compound  space group  method  resistivity ρ at 300 K [μΩ·cm]
GdPt$_2$B$_2$  I4/mmm, #139  ML-GGA-PBEsol  31.3
Zr$_2$Sc$_2$Al$_{20}$InGeIr$_6$  P4mm, #99  ML-r²SCAN  27.0